# Properties predicted by machine learning for possibly hypothetical materials

Er2O11Te4 [C2/c, no. 15] was studied in ML-DFT-r2SCAN (remark: 4f levels left out), where its predicted band gap equals 3.82 eV.